crystal & symmetry & case & theory & remark & result \\
\hline
Cu & P6$_{3}$/mmc & dilute limit of Ag doping & ML-DFT (r2SCAN) & - & solution energy E$_{sol}$ (elemental solute reference) 0.55 eV \\
ordered In$_{0.5}$Al$_{0.5}$Sb & R3m & Ga$_{\mathrm{In}}$ & ML-hybrid DFT (HSE06) & further charges may be stable & (0/1+) thermodynamic transition level above the valence band edge 0.01 eV \\
Fe$_{2}$Gd$_{5}$O$_{12}$ & C2/m & - & ML-DFT (r2SCAN) & - & predicted band gap E$_{g}$ 0.29 eV \\
Al2Se2S & Imm2 & at 300 K & ML-r2SCAN+rVV10 & - & isotopically pure lattice thermal conductivity 14.2 W/m·K \\
In0.9375Ga0.0625As0.1875P0.8125/In0.75Al0.25As0.5625Sb0.4375 on InP(001) & - & - & ML-HSE06 + spin-orbit coupling & this method failed a lab check & CBO (In$_{0.75}$Al$_{0.25}$As$_{0.5625}$Sb$_{0.4375}$ − In$_{0.9375}$Ga$_{0.0625}$As$_{0.1875}$P$_{0.8125}$) 0.20 eV \\
Sr5Si2P6 & Pbam & - & ML-r2SCAN and r2SCAN+rVV10 & - & static ε$_{r}$ 14.2 \\
C$_{16}$H$_{11}$N$_{3}$ & P$\bar{1}$ & Va$_{\mathrm{N}}$ & ML-hybrid DFT (HSE06) & further charges may be stable & acceptor ionization energy (1−/0) 2.48 eV \\
Ca4MgGa2Ge2O12 & Pnma & - & ML-r2SCAN+rVV10 & - & mean κ$_{lat}$ at 300 K with no phonon–isotope scattering (r2SCAN phonon BTE) 4.9 W/m·K \\